{"compound": "(10-2) FeCuF5 surface", "space_group": "C2/c", "system": "from the bulk band edges", "method": "ML-r²SCAN+U", "IP [eV]": 8.56}
{"compound": "a-SiO2/(Ta,Sr)Ox/a-HfO2 (Ta:Sr = 75:25 in the interlayer)", "method": "ML-r²SCAN", "remark": "a learned potential made the glass; this method failed a lab check; the HfO2 is largely crystalline", "ΔVth [V]": -0.440}
{"compound": "I4mm Pb2ZrTiO6(100) [perovskite (110)] on I4mm BaSrTi2O6(110) [perovskite (100)]", "method": "ML-r²SCAN+rVV10 with HSE06 band edges", "valence-band offset (Pb2ZrTiO6 minus BaSrTi2O6) [eV]": 0.82}
{"compound": "Rh4MoZn2Ge", "space_group": "Pmmn", "method": "ML-r²SCAN", "estimated bandgap energy [eV]": 0.00}
{"compound": "AuCd2NaS4", "space_group": "Cmmm", "method": "ML-G0W0 with spin-orbit coupling", "estimated bandgap energy [eV]": 0.90}
{"compound": "MgCu2(100) (Fd-3m)/LaAlO3(0001) (R-3c) interface", "method": "ML-r²SCAN+rVV10 with HSE06 band edges", "remark": "this method failed a lab check", "Ec − EF at the interface [eV]": 0.91}
{"compound": "amorphous SiO2/HfO2 with an oxide layer of 75% Li and 25% Ge", "method": "ML-r²SCAN", "remark": "a learned potential made the glass; this method failed a lab check; the HfO2 is largely crystalline", "ΔVth [V]": -0.713}
{"compound": "ordered YMg0.5Zn3.5", "space_group": "P-4m2", "system": "neutral Va_Y defect, at the Y-rich extreme", "method": "ML-r²SCAN", "ΔEf [eV]": 3.50}
{"compound": "amorphous iron-cobalt-phosphorus (57 at.% Fe, 31 at.% Co and 12 at.% P)", "method": "ML-r²SCAN", "remark": "a learned potential made the glass; the modulus is about 15% above a fully relaxed glass's", "elastic modulus [GPa]": 153}
{"compound": "(114) Ni2ZrScSb2 surface", "space_group": "I-42d", "method": "ML-r²SCAN+rVV10", "WF [eV]": 3.96}
{"compound": "amorphous cobalt-tantalum-tungsten (70 at.% Co, 23 at.% Ta and 7 at.% W)", "method": "ML-r²SCAN", "remark": "a learned potential made the glass", "E_form [eV/atom]": 0.09}
{"compound": "(10-14) Tb2CBr2 surface", "space_group": "R-3m", "method": "ML-r²SCAN+rVV10", "E_surf [J/m^2]": 0.50}